Estimated by a model fitted to DFT

We ran ML-predicted HSE06 on Se occupying one O site as a nearest neighbour of Al substituting for Zr in monoclinic ZrO2 (remark: shallow levels aren't counted) and found that its location of ε(+1/-1) above the valence band edge is 2.08 eV.

When Y substituting for Al paired with the Li_Al substitutional defect at nearest-neighbour distance in sapphire (Al2O3) is calculated with surrogate HSE06 (remark: shallow levels aren't counted), the position of the 0/-1 level above the VBM is 1.4 eV.

When a complex of S at a site normally held by C and the Mn interstitial at nearest-neighbour separation in 4H-SiC (P63mc) is calculated with surrogate HSE06 (remark: shallow levels aren't counted), the location of ε(+3/+2) above the valence band edge is 1 eV.

We ran ML-HSE06 on Ca on Si's site next to interstitial Mn in β-Si3N4 (remark: shallow levels aren't counted) and found that its location of ε(0/-1) above the valence band edge is 2.81 eV.

We ran ML-estimated HSE06 on substitutional Ba on the Zr site paired with a single Be atom replacing Zr at nearest-neighbour distance in Hf0.5Zr0.5O2 in hafnia's polar orthorhombic form, with Hf and Zr in alternate (001) planes (remark: shallow levels aren't counted) and found that its E(-2/-4) − E_VBM is 2.37 eV.

We ran surrogate HSE06 on the nearest-neighbour configuration of N occupying one O site and the Mo-on-Ge substitution in alpha-quartz GeO2 (remark: shallow levels aren't counted) and found that its location of ε(0/-1) above the valence band edge is 4.45 eV.

We ran surrogate HSE06 on Mn on Si's site next to Ta on Zr's site in ZrSiO4 (I41/amd) (remark: shallow levels aren't counted) and found that its transition level above valence band (0/-1) is 3.58 eV.

We ran estimated HSE06 on Fe at an interstitial site paired with Fe occupying one Al site at nearest-neighbour distance in w-AlN (remark: shallow levels aren't counted) and found that its (+1/0) level measured from the valence band maximum is 2.59 eV.

We ran ML-HSE06 on a nearest-neighbor pair of a F atom at an interstitial site and Mg replacing a Mo atom in molybdenite (MoS2) (P63/mmc) (remark: shallow levels aren't counted) and found that its thermodynamic 0/-1 level above the valence band is 0.11 eV.

We ran estimated HSE06 on a complex of Sn substituting for Hf and a single Na atom replacing Hf at nearest-neighbour separation in monoclinic HfO2 (remark: shallow levels aren't counted) and found that its transition level for -3/-5 relative to the VBM is 5.11 eV.

When Mo on the Ga sublattice as a nearest neighbour of S substituting for O in beta-Ga2O3 (C2/m) is calculated with ML-HSE06 (remark: shallow levels aren't counted), the +6/+5 thermodynamic level (from VBM) is 0.48 eV.

When a nearest-neighbor pair of a N_i interstitial and Hf replacing a Si atom in alpha-quartz SiO2 (P3221) is calculated with surrogate HSE06 (remark: shallow levels aren't counted), the transition level above valence band (+2/+1) is 0.78 eV.

When the Li_Ga-Na_i pair in crystalline InGaZnO4, with Ga and Zn ordered in rows is calculated with surrogate HSE06 (remark: shallow levels aren't counted), the thermodynamic charge transition level (0/-1) from the valence band is 0.67 eV.

We ran ML-predicted HSE06 on one H atom in an interstitial position adjacent to Ba occupying one Be site in wurtzite BeO (remark: shallow levels aren't counted) and found that its location of ε(+2/+1) above the valence band edge is 0.55 eV.

We ran ML-HSE06 on a Ca_La substitution paired with interstitial Na in rhombohedral LaAlO3 (remark: shallow levels aren't counted) and found that its +2/+1 thermodynamic level (from VBM) is 0.04 eV.

We ran surrogate HSE06 on I on O's site next to Ta on Zn's site in wurtzite ZnO (remark: shallow levels aren't counted) and found that its transition level above valence band (+4/+3) is 1.33 eV.

When one As atom in place of a host Ge atom with the Te-on-Ge substitution as its nearest neighbour in diamond-cubic Ge is calculated with surrogate HSE06 (remark: shallow levels aren't counted), the transition level for +2/+1 relative to the VBM is 0.21 eV.

When Cl on O's site next to O on Y's site in cubic Y2O3 is calculated with surrogate HSE06 (remark: shallow levels aren't counted), the energy of the +2/+1 transition above the valence band top is 2.25 eV.

When the first-neighbour pair formed by Mn on the Ga sublattice and substitutional Zn on the Ga site in wurtzite GaN (P63mc) is calculated with ML-predicted HSE06 (remark: shallow levels aren't counted), the ε(+1/0) − E_V is 0.86 eV.

When Si on C's site next to interstitial Li in diamond is calculated with ML-estimated HSE06 (remark: shallow levels aren't counted), the E(0/-1) − E_VBM is 4.41 eV.

We ran ML-HSE06 on a complex of niobium on the titanium site and strontium on the titanium site in anatase TiO2 (remark: shallow levels aren't counted) and found that its thermodynamic +2/+1 level above the valence band is 0.79 eV.

When K at a site normally held by Ga in the first coordination shell of a single Zr atom replacing Ga in CuAu-I ordered InGaAs2 (an ordered alloy) is calculated with surrogate HSE06 (remark: shallow levels aren't counted), the transition level above valence band (+1/0) is 0.13 eV.

When substitutional Nb on the Ga site directly beside Cu on the Ga sublattice in zinc-blende GaAs (F-43m) is calculated with estimated HSE06 (remark: shallow levels aren't counted), the 0/-1 thermodynamic level (from VBM) is 0.82 eV.

We ran ML-HSE06 on Ta on Sc's site next to interstitial Co in cubic Sc2O3 (Ia-3) (remark: shallow levels aren't counted) and found that its +5/+4 charge-state transition energy above the VBM is 0.7 eV.